Machine-learning estimates, not calculations

bixbyite In2O3 [Ia-3], vacancy left by a missing In atom and Hf substituting for In side by side / ML-predicted HSE06 / binding energy, neutral complex from neutral partners 1.26 eV
monoclinic HfO2, Ba_Hf-C_i pair / ML-estimated HSE06 (remark: shallow levels aren't counted) / transition level above valence band (-3/-4) 4.27 eV
SiGe, ordered as zinc blende (the real alloy is random), interstitial Be atom directly beside a vacant Ge site / ML-estimated HSE06 / binding energy for all-neutral constituents 2.31 eV
2H-WSe2 [P63/mmc], complex of substitutional arsenic on the selenium sublattice and a Cu_i interstitial / estimated HSE06 / binding energy evaluated at the conduction band's bottom 0.5 eV
zinc-blende BN, single Sb atom replacing B and a vacancy on the B sublattice on neighbouring sites / surrogate HSE06 / binding energy (positive if they attract) (between neutral defects) 7.16 eV
Hf0.5Zr0.5O2 in hafnia's polar orthorhombic form, with Hf and Zr in alternate (001) planes, carbon in place of one hafnium atom paired with sodium on the hafnium site / surrogate HSE06 (remark: shallow levels aren't counted) / energy of the +1/0 transition above the valence band top 0.84 eV
Cu2O [Pn-3m], migration of interstitial Ga, cuprite, charge +3 / ML-r2SCAN / hopping barrier for long-range diffusion 0.49 eV
Al2O3, mobile interstitial Y, q = +1, corundum / ML-r2SCAN / hopping barrier for long-range diffusion 2.51 eV
wurtzite GaN, complex of chlorine on the nitrogen site and substitutional hafnium on the gallium sublattice / surrogate HSE06 / binding energy of the complex formed via Cl_N(0) + Hf_Ga(+1) → Cl_N–Hf_Ga(+1) 0.17 eV
rutile GeO2, Cr_i-H_i complex / ML-predicted HSE06 / complex binding energy for total charge +4 -0.9 eV
quartz (SiO2) [P3221], interstitial F immediately neighbouring one Sr atom in place of a host Si atom / surrogate HSE06 / binding energy for Sr_Si(+1) + F_i(0) → Sr_Si–F_i(+1) 2.72 eV
bulk 2H-WS2, Br_S-Cl_S complex / ML-HSE06 / binding energy (positive if they attract) (between neutral defects) 0.11 eV
rutile TiO2, Cl at an interstitial site directly beside the Al_Ti substitutional defect / estimated HSE06 / binding energy (positive if they attract) (Al_Ti(-1) + Cl_i(-1) → Al_Ti–Cl_i(-2)) 0.21 eV
β-Ga2O3 [C2/m], Fe replacing a Ga atom paired with Te replacing an O atom / ML-HSE06 (remark: shallow levels aren't counted) / ε(+5/+4) referenced to the valence band edge 0.58 eV
3C-SiC, Cl_C-Be_i pair / estimated HSE06 (remark: shallow levels aren't counted) / position of the +5/+3 level above the VBM 0.44 eV
Y2O3 [Ia-3], N migration by the interstitial mechanism, bixbyite, charge +1 / ML-estimated HSE06 / long-range migration barrier 1.87 eV
diamond-cubic Ge, Al on the Ge site next to interstitial Be / ML-HSE06 (remark: shallow levels aren't counted) / transition level above valence band (+1/-1) 0.66 eV
diamond cubic Si, 1NN complex of one Mg atom in place of a host Si atom with an interstitial F atom / ML-predicted HSE06 / binding energy (positive if they attract) (Fermi level at the valence band's top) 1.54 eV
hafnon, HfSiO4, Ga_Si-V_O pair / surrogate HSE06 / binding energy (Fermi level at the conduction band's bottom) -0.46 eV
ZnSe [F-43m], C(i) with charge 0, zinc-blende / ML-estimated r2SCAN / energy barrier for diffusion (excluding formation) 0.96 eV
monoclinic ZrO2 [P21/c], nearest-neighbour configuration of one Cl atom in place of a host O atom and interstitial K / surrogate HSE06 / binding energy, neutral complex from neutral partners 0.56 eV
MgO [Fm-3m], migration of interstitial phosphorus, rock-salt, charge +5 / ML-predicted r2SCAN / diffusion barrier 3.33 eV
wurtzite AlN, C on the N sublattice adjacent to Te substituting for N / ML-predicted HSE06 / binding energy (Fermi level at mid-gap) 0.79 eV
zircon, ZrSiO4, complex of substitutional Al on the Si sublattice and Sc substituting for Zr / estimated HSE06 / E_B (neutral) 0.5 eV
wurtzite ZnO [P63mc], substitutional Na on the Zn site directly beside one Te atom in place of a host O atom / ML-predicted HSE06 / energy lowering upon pairing, Na_Zn(-1) + Te_O(0) → Na_Zn–Te_O(-1) 0.11 eV
cubic AlAs, complex of Li substituting for Al and the Al vacancy at nearest-neighbour separation / ML-predicted HSE06 / pair binding energy (Li_Al(-2) + v_Al(0) → Li_Al–v_Al(-2)) 0.39 eV
rutile SnO2 [P42/mnm], Ag on Sn's site next to S on O's site / ML-predicted HSE06 (remark: shallow levels aren't counted) / (+3/+2) level measured from the valence band maximum 1.47 eV
β-Si3N4, single N vacancy next to Ta occupying one Si site / ML-predicted HSE06 / binding energy of the complex formed via Ta_Si(-1) + v_N(-1) → Ta_Si–v_N(-2) 3.44 eV
rhombohedral LaAlO3 [R-3c], first-neighbour pair formed by Si at a site normally held by La and the Fe-on-La substitution / surrogate HSE06 (remark: shallow levels aren't counted) / +2/+1 ionization level above the VBM 0.6 eV
2H-MoS2, Ti substituting for Mo immediately neighbouring Ag on the Mo sublattice / surrogate HSE06 / binding energy of the complex formed via Ag_Mo(-1) + Ti_Mo(-1) → Ag_Mo–Ti_Mo(-2) 0.27 eV